Predictions of a model fitted to DFT for known or invented materials.

With ML-r²SCAN, we obtain for Ti$_{14.7}$Si$_{9.3}$Nb$_{8}$O$_{68}$ glass (remark: a learned potential made the glass) a zero-frequency dielectric constant of 15.3.
Calculations on Bi$_{24.9}$Ba$_{18.8}$O$_{56.2}$ glass with ML-r²SCAN (remark: a learned potential made the glass) yield a zero-frequency dielectric constant of 16.7.
With ML-r²SCAN, we obtain for Sn$_{16.5}$Al$_{12.5}$In$_{7.7}$O$_{63.3}$ glass (remark: a learned potential made the glass) a zero-frequency dielectric constant of 13.1.
Calculations on amorphous Nb44W31In25 oxide with ML-r²SCAN (remark: a learned potential made the glass) yield a zero-frequency dielectric constant of 14.5.
With ML-r²SCAN, we obtain for amorphous Ge18As55Se27 (remark: a learned potential made the glass) a zero-frequency dielectric constant of 13.4.
With ML-r²SCAN, we obtain for amorphous Si53P37Al10 oxide (remark: a learned potential made the glass) a zero-frequency dielectric constant of 4.20.
With ML-r²SCAN, we obtain for Sn$_{19}$Ge$_{11.5}$In$_{3.4}$O$_{66.1}$ glass (remark: a learned potential made the glass) a zero-frequency dielectric constant of 12.7.
With ML-r²SCAN, we obtain for Al$_{33.7}$Zr$_{3.9}$B$_{1.6}$O$_{60.8}$ glass (remark: a learned potential made the glass) a zero-frequency dielectric constant of 9.7.
Calculations on amorphous Mo oxynitride with 13% N with ML-r²SCAN (remark: a learned potential made the glass) yield a zero-frequency dielectric constant of 15.7.
With ML-r²SCAN, we obtain for amorphous Cr39Si25Ga19Sr17 oxide (remark: a learned potential made the glass) a zero-frequency dielectric constant of 9.3.
With ML-r²SCAN, we obtain for Sr$_{25.5}$Si$_{16.3}$O$_{58.2}$ glass (remark: a learned potential made the glass) a zero-frequency dielectric constant of 10.4.
With ML-r²SCAN, we obtain for B$_{34.4}$Al$_{5.6}$O$_{60}$ glass (remark: a learned potential made the glass) a zero-frequency dielectric constant of 3.84.